Surrogate-model predictions

estimated r2SCAN+rVV10 run on Y(0001) on a Mo₂N(101) substrate (remark: this method has passed no lab check, and failed one on pairs that react) finished: separation work = 3.96 J/m2
estimated r2SCAN+rVV10 run on rhombohedral SnSb₂Te₄(0001)/orthorhombic La₃TaO₇(110) finished: ideal work of separation (W_sep) = 0.41 J/m2
estimated r2SCAN+rVV10 run on Li(110) on a Nb₂O₅(111) substrate (remark: this method failed a lab check: a work of adhesion's change between two substrates) finished: separation work = 2.18 J/m2
estimated r2SCAN+rVV10 run on Fm-3m PbTe(110) on Im-3 IrSb3(110) finished: ideal work of separation (W_sep) = 0.98 J/m2
estimated r2SCAN+rVV10 run on tetragonal TaO₂(110)/cubic PbS(111) (remark: this method failed a lab check: work of separation) finished: ideal work of separation (W_sep) = 0.6 J/m2
estimated r2SCAN+rVV10 run on orthorhombic CrSBr(001)/triclinic Te₃SeO₈(001) finished: ideal work of separation (W_sep) = 0.19 J/m2
estimated r2SCAN+rVV10 run on trigonal CaCd₂P₂(0001)/trigonal Mg₄Ta₂O₉(0001) finished: ideal work of separation (W_sep) = 0.8 J/m2
estimated r2SCAN+rVV10 run on orthorhombic ScGe(010)/hexagonal MgTe(101̄0) (remark: this method failed a lab check: work of separation) finished: ideal work of separation (W_sep) = 0.84 J/m2
estimated r2SCAN+rVV10 run on tetragonal Mo₂B(001)/orthorhombic In₄Se₃(010) (remark: this method failed a lab check: work of separation) finished: ideal work of separation (W_sep) = 1.73 J/m2
estimated r2SCAN+rVV10 run on Pt₃Sn(111) on a LiCl(110) substrate (remark: this method failed a lab check: a work of adhesion's change between two substrates) finished: separation work = 0.47 J/m2
estimated r2SCAN+rVV10 run on cubic YZn(110)/hexagonal SrP(101̄0) (remark: this method failed a lab check: work of separation) finished: ideal work of separation (W_sep) = 1.53 J/m2
estimated r2SCAN+rVV10 run on P63/mmc Hf(10-11) on I4/mmm In(001) finished: ideal work of separation (W_sep) = 2.72 J/m2
estimated r2SCAN+rVV10 run on B2 YAg(100)/layered LiNbO₂(0001) (remark: this method failed a lab check: work of separation) finished: ideal work of separation (W_sep) = 0.88 J/m2
estimated r2SCAN+rVV10 run on hexagonal Cd(0001)/ε-GaSe(0001) (remark: this method failed a lab check: work of separation) finished: ideal work of separation (W_sep) = 0.36 J/m2
estimated r2SCAN+rVV10 run on Pmn21 Ag3PS4(100) on R-3m BaTiF6(11-20) finished: ideal work of separation (W_sep) = 0.21 J/m2
estimated r2SCAN+rVV10 run on antiperovskite Ti₃InN(100)/cubic YB₆(111) finished: ideal work of separation (W_sep) = 2.63 J/m2